# A fitted model's guesses

hexagonal Lu$_2$SiS$_5$ (P$\bar{6}$m2, No. 187), carriers: electrons by ML-HSE06 with spin-orbit coupling where it matters, over all directions -> mean electron effective mass 0.60 m_e